Estimates, from a fitted model

# ML-estimated Debye temperature Θ_D [kelvin]; ML-estimated thermal conductivity [W/m·K]; ML-estimated average volume per atom [Å³]; ML-estimated highest optical phonon frequency [cm-1]; ML-estimated formation enthalpy per atom [eV/atom]
Si0.75Sn0.25 411, 29.5, 23, 479, 0.03
tetragonal Nb20.4Mn0.114Ru5.586Ge3.9 (P42/mnm, #136) 407, 13.4, 16.6, 299, -0.33
TiAlNi2Sb2 369, 5.1, 17.5, 315, -0.57
YAlB3C2 703, 21.2, 10.4, 1347, -0.43
Rb5Hf6AgSe27 160, 0.67, 29, 271, -1.07
Ta2TiW 285, 33.6, 17.3, 249, -0.06
Er11Fe4In9 235, 3.78, 24, 205, -0.48
V0.85Ru1.15 411, 12.7, 13.6, 296, -0.20
cubic TaPt2Sn (Fm-3m, #225) 158, 11.2, 16.9, 148, -0.57
cubic LiCu3Ru4O12 (Im-3, #204) 521, 7.5, 9.9, 688, -1.13
La(ZnSn)2 241, 22.9, 24, 191, -0.50
YGeFe2C 404, 5.5, 13.9, 601, -0.46
HoInAs 216, 11.3, 24, 199, -0.97
Mn2Tl6Cr3SiS16 191, 0.73, 24, 560, -0.63
BaBi2Rh2 154, 10.2, 25, 187, -0.52
ZrIn 309, 27.3, 22, 192, -0.44
Yb2P5Pt3 260, 5.9, 17.1, 419, -0.99
Be3Ge6Bi2O18 404, 2.20, 12.9, 1038, -2.00
HfMn3Pd6 319, 23.2, 15.2, 239, -0.54
NdNi2B1.8P0.2 409, 13.5, 12.8, 654, -0.55
Pb0.9Sn0.1Se0.8Te0.2 176, 1.02, 30, 58.4, -0.46
EuNiSb0.01As0.99 249, 8.3, 20, 224, -0.99
Mn2.66Rh5B1.8Si0.2 363, 13.4, 12.3, 496, -0.45
NaYB5K12H 170, 7.9, 39, 594, -0.04
TbAs0.9Sb0.1RuO 332, 5.9, 16.5, 498, -1.98
V0.13Nb0.87 272, 29.7, 17.6, 238, -0.02
LuNi2P 339, 14.7, 14.1, 347, -0.96
PrInCo 238, 4.60, 22, 209, -0.35
EuAl4Au2 286, 18.1, 19.4, 339, -0.60
RhNi2In 295, 35.3, 13.7, 229, -0.21
Sr2Ca2MgAs2O2 343, 1.89, 21, 446, -2.11
Al7BCl12 206, 1.22, 25, 761, -1.41